Learned estimates of DFT results for materials that may not exist:

## BaWO4 [Cmmm]
ML-r2SCAN+U and HSE06 results
static relative permittivity: 22.9